Surrogate-model predictions

Calculations on Vac_In–W_In in InP with estimated HSE06 yield an Eb (neutral defects, > 0 is attractive) of 2.8 eV.

With estimated HSE06, we obtain for Ta_Ga–La_Ga in GaAs an Eb ((La_Ga–Ta_Ga)× formed from La_Ga× + Ta_Ga×, > 0 is attractive) of 0.14 eV.